Machine-learning estimates, not calculations

| Formula | Space group | System | Theory | Remark | Result |
|---|---|---|---|---|---|
| ferroelectric orthorhombic hafnium dioxide | - | substitutional N impurity at the O site complexed with a substitutional S impurity at the O site | surrogate HSE06 | - | pairing energy (isolated defects minus complex) for (N(O)-S(O))′′′ formed from N(O)′ + S(O)′′ -0.01 eV |
| argutite (germanium oxide) | - | substitutional Cd impurity at the Ge site complexed with a substitutional F impurity at the O site | estimated HSE06 | shallow levels aren't counted | charge-state transition level (0/1−) under the CBM 2.8 eV |
| monoclinic IGZO | #10 | substitutional Na impurity at the In site complexed with an O interstitial, modeled as an ordered alloy | ML-estimated HSE06 | - | pairing energy (isolated defects minus complex) for (Na(In)-O(i))^{•} formed from Na(In)^{×} + O(i)^{•} 1.48 eV |
| baddeleyite (zirconium oxide) | - | substitutional In impurity at the Zr site complexed with a substitutional K impurity at the Zr site | surrogate HSE06 | - | pairing energy (isolated defects minus complex) for (In(Zr)-K(Zr))^{•} formed from In(Zr)^{×} + K(Zr)^{•} 0.74 eV |
| beta-gallia | #12 | substitutional Ca impurity at the Ga site complexed with an interstitial Mn atom | ML-HSE06 | shallow levels aren't counted | charge-state transition level (0/1−) referenced to the VBM 3.98 eV |
| 4H-silicon carbide | - | Si-vacancy-assisted migration of Si-site Bi, net charge 0 | ML-estimated r2SCAN | - | migration barrier 5.29 eV |
| diamond cubic Si | Fd-3m | Bi on Si's site next to interstitial Mn | ML-predicted HSE06 | - | pairing energy (isolated defects minus complex) for (Bi(Si)-Mn(i))^{×} formed from Bi(Si)^{×} + Mn(i)^{×} 0.44 eV |
| α-quartz silicon dioxide | #154 | substitutional F impurity at the O site complexed with a substitutional Sr impurity at the Si site | ML-predicted HSE06 | - | pairing energy (isolated defects minus complex) for n-type limit, E_F = E_c -0.03 eV |
| bixbyite indium sesquioxide | - | substitutional Mo impurity at the In site complexed with an interstitial Cu atom | ML-HSE06 | - | pairing energy (isolated defects minus complex) for (Mo(In)-Cu(i))^{•} formed from Mo(In)^{•} + Cu(i)^{•} + e⁻ 0.12 eV |
| α-Al2O3 | R-3c | P on O's site next to P on O's site | ML-HSE06 | shallow levels aren't counted | charge-state transition level (6+/4+) under the CBM 7.66 eV |
| zinc-blende boron nitride | - | Ca interstitial migration, doubly positive | ML-r2SCAN | - | migration barrier 2.04 eV |
| hexagonal La2O3 | P-3m1 | N on O's site next to interstitial N | ML-HSE06 | shallow levels aren't counted | charge-state transition level (2+/1+) referenced to the VBM 2.34 eV |
| β-Si3N4 | P63/m | Re on Si's site next to interstitial H | ML-HSE06 | shallow levels aren't counted | charge-state transition level (2+/1+) under the CBM 3.95 eV |
| zinc-blende gallium(III) phosphide | #216 | substitutional Sc impurity at the Ga site complexed with an interstitial N atom | surrogate HSE06 | - | pairing energy (isolated defects minus complex) for (Sc(Ga)-N(i))′ formed from Sc(Ga)^{×} + N(i)′ 0.49 eV |
| zircon-type hafnium orthosilicate | - | Ni interstitial migration, singly positive | surrogate r2SCAN | - | migration barrier 0.45 eV |
| wurtzite aluminum nitride | #186 | substitutional Be impurity at the Al site complexed with a substitutional Sn impurity at the Al site | surrogate HSE06 | shallow levels aren't counted | charge-state transition level (0/2−) under the CBM 0.64 eV |
| cubic cerium(IV) oxide | - | substitutional Se impurity at the O site complexed with a substitutional Si impurity at the O site | ML-estimated HSE06 | - | pairing energy (isolated defects minus complex) for neutral defects 1.07 eV |
| zircon-type ZrSiO4 | - | In interstitial migration, triply positive | surrogate r2SCAN | - | migration barrier 0.36 eV |
| wurtzite zinc(II) oxide | - | substitutional Fe impurity at the Zn site complexed with a Zn-site vacancy | ML-estimated HSE06 | - | pairing energy (isolated defects minus complex) for (Fe(Zn)-V(Zn))^{×} formed from Fe(Zn)^{•} + V(Zn)′ 1.13 eV |
| C-type scandium(III) oxide | - | substitutional Al impurity at the Sc site complexed with an interstitial Co atom | ML-HSE06 | - | pairing energy (isolated defects minus complex) for (Al(Sc)-Co(i))^{•••} formed from Al(Sc)^{×} + Co(i)^{•••} 0.74 eV |
| rutile (titania) | - | substitutional Mg impurity at the Ti site complexed with a substitutional Se impurity at the O site | ML-predicted HSE06 | shallow levels aren't counted | charge-state transition level (4+/2+) under the CBM 2.78 eV |
| wurtzite GaN | P63mc | N on Ga's site next to interstitial Be | estimated HSE06 | - | pairing energy (isolated defects minus complex) for (N(Ga)-Be(i))^{×} formed from N(Ga)′ + Be(i)^{••} + e⁻ 3.88 eV |
| CuAu-I ordered InGaAs2 | #115 | substitutional Be impurity at the Ga site complexed with a substitutional Ti impurity at the Ga site, modeled as an ordered alloy | ML-HSE06 | - | pairing energy (isolated defects minus complex) for p-type limit, E_F = E_v 0.26 eV |
| rhombohedral lanthanum aluminum oxide | #167 | substitutional Mo impurity at the La site complexed with a substitutional Y impurity at the La site | ML-predicted HSE06 | - | pairing energy (isolated defects minus complex) for neutral defects 0.03 eV |
| 2H-molybdenum(IV) sulfide | - | substitutional In impurity at the Mo site complexed with a substitutional La impurity at the Mo site | ML-estimated HSE06 | shallow levels aren't counted | charge-state transition level (0/1−) referenced to the VBM 0.18 eV |
| wurtzite BeO | P63mc | Mg on Be's site next to interstitial C | ML-estimated HSE06 | - | pairing energy (isolated defects minus complex) for p-type limit, E_F = E_v -0.31 eV |
| monoclinic HZO | #7 | substitutional Ba impurity at the Hf site complexed with an interstitial F atom, modeled as an ordered alloy | ML-estimated HSE06 | shallow levels aren't counted | charge-state transition level (0/1−) referenced to the VBM 1.05 eV |
| diamond-cubic germanium | #227 | substitutional B impurity complexed with a substitutional Zn impurity | ML-predicted HSE06 | - | pairing energy (isolated defects minus complex) for neutral defects -0.6 eV |
| MgO | Fm-3m | Ca on Mg's site next to In on Mg's site | ML-HSE06 | - | pairing energy (isolated defects minus complex) for neutral defects 0.01 eV |
| α-stannous oxide | #129 | substitutional Mg impurity at the Sn site complexed with an interstitial F atom | estimated HSE06 | - | pairing energy (isolated defects minus complex) for (Mg(Sn)-F(i))′ formed from Mg(Sn)^{×} + F(i)′ 0.56 eV |
| orthorhombic nickel monosilicide | - | Si-vacancy-assisted migration of Si-site Br | ML-r2SCAN | - | migration barrier 1.66 eV |
| zinc-blende gallium antimonide | - | Zr interstitial migration, net charge +4 | estimated r2SCAN | - | migration barrier 1.76 eV |